Machine-learning estimates:

## NaIrSe2 [R-3m], Re on Ir's site
ML-r2SCAN+rVV10 with HSE06 band edges results
remark: further charges may be stable
(1+/0) defect level above the top of the valence band: 0.72 eV

## orthorhombic W2Ge [Pmma, #51], (0 0 1)-oriented surface
ML-r²SCAN results
workfunction: 4.68 eV

## MgCdNiF6 [P-31c]
ML-r2SCAN+U results
G: 36.5 GPa

## triclinic ZnAs3Al [P-1, #2]
ML-r²SCAN results
bulk modulus: 59 GPa

## Fm-3m CsF(100) on Fd-3m Si(111), fit 2
ML-r2SCAN+rVV10 with HSE06 band edges results
VBM of CsF relative to Si: -3.57 eV

## triclinic MgZn2CdSe2S2 [P-1, #2], temperature: 300
ML-r2SCAN+rVV10 results
isotropic average of the lattice thermal conductivity tensor at 300 K without isotopic disorder (phonon Boltzmann equation, r2SCAN meta-GGA): 6.7 W/m-K

## W3Nb on amorphous ZrO2
ML-r²SCAN results
remark: a learned potential made the glass
work of adhesion Wad for rigid separation: 3.28 J m⁻²

## monoclinic RhHfTi2S6 [Cm, #8], (0 1 0)-oriented surface
ML-r²SCAN results
COOH adsorption energy (r2SCAN): -1.41 eV